Machine-learning estimates, not calculations

formula & system & functional & binding energy (positive if they attract) (Te_Si(+1) + Mn_i(+1) → Te_Si–Mn_i(+2)) [eV] \\
\hline
silicon & tellurium at a substitutional site next to a manganese interstitial & ML-estimated HSE06 & 0.26 \\